| crystal | space group | method | predicted band gap Eg [eV] |
|---|---|---|---|
| BaYbTiSi4WN9 | Amm2 | ML-r²SCAN | 0.0 |
| cubic Sr4GeAs4 | P-43n, No. 218 | ML-r2SCAN+rVV10 | 1.1 |